ML estimates for known or invented materials (not first-principles results).

Calculations on O on F's site in CaF2 in Fm-3m with ML-HSE06 (remark: further charges may be stable) yield an ε(+/0) − Ev of 1.92 eV.
Calculations on a missing tellurium atom in zinc indium telluride (Zn₃In₄Te₉) in C2 with ML-r2SCAN+rVV10 with HSE06 band edges (remark: further charges may be stable) yield an ε(+/0) − Ev of 0.25 eV.
With ML-r2SCAN with HSE06 band edges, we obtain for P on Si's site in Ag4SiO4 in P42/n (remark: further charges may be stable) an ε(+/0) − Ev of 1.72 eV.
With ML-HSE06, we obtain for silicon on the silver site in Cd₄Si₃Ag₈GeSeS₁₅ in P31m (remark: further charges may be stable) an ε(+/0) − Ev of 1.55 eV.
Calculations on aluminum incorporated on the magnesium sublattice in magnesium tungsten nitride (Mg₃WN₄) in Pmn2₁ with ML-r2SCAN with HSE06 band edges (remark: further charges may be stable) yield an ε(+/0) − Ev of 3.94 eV.
With ML-HSE06, we obtain for iron incorporated on the copper sublattice in lithium copper aluminum sulfide (LiCuAl₂S₄) in P2₁ (remark: further charges may be stable) an ε(+/0) − Ev of 2.10 eV.
Calculations on a native oxygen interstitial in strontium mercury oxide (Sr₇HgO₈) in Fm-3m with ML-HSE06 (remark: further charges may be stable) yield an ε(+/0) − Ev of 0.42 eV.
Calculations on a hydrogen interstitial in CuGaO₂ (copper(I) gallium oxide) in R-3m with ML-DD-RSH-CAM (remark: further charges may be stable) yield an ε(+/0) − Ev of 1.10 eV.
With ML-DD-RSH-CAM, we obtain for S vacancy in Cu2FeGaS4 in I-42m (remark: further charges may be stable) an ε(+/0) − Ev of 0.75 eV.
Calculations on selenium on the zinc site in cadmium zinc selenide (Cd₂ZnSe₃) in Cc with ML-DD-RSH-CAM (remark: further charges may be stable) yield an ε(+/0) − Ev of 0.81 eV.
With ML-HSE06, we obtain for Sb vacancy in Ta2RuPtSb2 in I-42d (remark: further charges may be stable) an ε(+/0) − Ev of 0.63 eV.
Calculations on a native potassium interstitial in cubic caesium potassium antimonide with ML-HSE06 (remark: further charges may be stable) yield an ε(+/0) − Ev of 1.84 eV.